Machine-learning estimates, not calculations

Compound  Functional  Remark  Work of separation [J/m²]
trigonal TiTe2(0001) on α2-Ti3Al(0001)  ML-r²SCAN+rVV10  -  1.7
orthorhombic AlInN2(010) [wurtzite (10-10)] on orthorhombic CaTiO3(010)  ML-r²SCAN+rVV10  -  1.5
Pnma NiGe(101) on I4/mmm MoSi2(001)  ML-r²SCAN+rVV10  -  3.1
perovskite GdGaO3(001) on monoclinic LaTaO4(100)  ML-r²SCAN+rVV10  -  1.8
Ce(111)/MgWO4(−111) interface  ML-r²SCAN+rVV10  this method failed a lab check: a work of adhesion's change between two substrates  2.4
orthorhombic Nb5B6(010) on β-WP2(010)  ML-r²SCAN+rVV10  -  3.8
orthorhombic VB(010) on hexagonal AuSn(0001)  ML-r²SCAN+rVV10  -  3.5
cubic AcH2(110) on γ-Sr2GeSe4(010)  ML-r²SCAN+rVV10  this method failed a lab check: work of separation  1.7
Be(0001) on Bi2O3(010) (bismite structure)  ML-r²SCAN+rVV10  this method failed a lab check: a work of adhesion's change between two substrates  1.2
tetragonal Sr2TiO4(001) on orthorhombic Y3TaO7(010)  ML-r²SCAN+rVV10  -  0.9
hexagonal V2AlC(0001) on orthorhombic Ni2Ge(100)  ML-r²SCAN+rVV10  -  4.2
hcp Tl(10-11) on fcc Cu(111)  ML-r²SCAN+rVV10  -  1.8